Machine-learning estimates for known or invented materials (not calculations).

melt-quenched amorphous Ga34Se46Te20 by ML-r²SCAN+rVV10 (remark: a learned potential made the glass) => Young's modulus 29.0 GPa
Zn2VMoO6 (space group P21/c), (010) surface, from the bulk band edges by ML-HSE06 hybrid DFT => ionization energy 5.77 eV
Cd4Ba3O7 (space group Immm, orthorhombic) by ML-r2SCAN meta-GGA (remark: without LO-TO splitting) => highest zone-center phonon 523 cm⁻¹
Zn4CdSb4IrS8 (space group R3) by ML-r2SCAN meta-GGA => shear modulus 23.8 GPa
Al3Fe on amorphous SiO2 by ML-r2SCAN meta-GGA (remark: a learned potential made the glass; this method failed a lab check) => effective work function 3.95 eV
iron(110)–monolayer zirconium diselenide interface by ML-r²SCAN+rVV10 with HSE06 band edges (remark: this method failed a lab check) => electron barrier 0.31 eV
CaRu2Al3 (space group C2/m), (001) surface by an ML model of the study of adsorption in HSE06+D4 (starting from r²SCAN's structures) => adsorption energy of Cl by HSE06+D4 -2.28 eV
InBa2CuTe3 (space group P3m1, trigonal) by ML-r2SCAN meta-GGA => electronic permittivity by r2SCAN 8.2
ZrTm2O5 (space group Cmcm, orthorhombic) by ML-r²SCAN0 => static dielectric constant 10.8
KSc(CO3)2 (space group R-3), (0001) surface by ML-r2SCAN meta-GGA => ionization energy 4.78 eV
film of YbHg(110) on calcium telluride (100) by ML-r²SCAN+rVV10 with HSE06 band edges (remark: this method failed a lab check) => electron barrier 0.38 eV
NaPtCu (space group Imma) by ML-r²SCAN+rVV10, quasi-harmonic to first order => mean linear thermal expansion at 300 K by r2SCAN 15.5 10⁻⁶/K
Mg2LiBa8SbTe9 (space group P3m1, trigonal), T = 300 K by ML-r2SCAN meta-GGA => isotopically pure lattice thermal conductivity 2.07 W/(m K)
Ir2Zn3Sn5 (space group P4/mmm), (111) surface by ML-r2SCAN meta-GGA => work function 4.28 eV
Ti3In4S12 (space group I-43m, cubic) by ML-r²SCAN+rVV10 => formation energy -1.01 eV per atom
CrAu8O6 (space group P63cm, hexagonal), neutral vacancy on the gold sublattice, under gold-rich conditions by ML-r2SCAN meta-GGA => formation energy 0.40 eV